# Values estimated by a neural network for possibly hypothetical materials

ML-HSE06 hybrid DFT predicts that WAs14S24 (P1) has a formation enthalpy of -0.09 eV atom⁻¹.
ML-r²SCAN+rVV10 gives RaSr2SnN (Pmmm) an estimated band gap of 0.00 eV.
ML-r²SCAN with HSE06's shift predicts that amorphous W75P17Al8 oxide (remark: a learned potential made the glass; this method failed a lab check) has an estimated optical band gap Eg from the Tauc plot of 4.06 eV.
ML-r2SCAN meta-GGA predicts that Ba2Ac6N7 (R-3m) has a Drude plasma energy ħΩ_p of 1.94 eV.
ML-r²SCAN+U gives Sr7ZnCr8O32 (P-1) a shear modulus of 26.9 GPa.
ML-HSE06+SOC predicts that Zn0.9375Mg0.0625S0.25Se0.625Te0.125/In0.5625Al0.4375As grown on Ge(110) (remark: this method failed a lab check) has a CBO (second layer relative to the first layer) of -0.12 eV.
ML-r2SCAN meta-GGA gives SrCuZnF6 (C2) an electron effective mass m* of 35 m_0.
ML-r²SCAN+rVV10 predicts that monolayer MoSe2 on Fe(110) has an unrelaxed work of adhesion of 1.38 J/m2.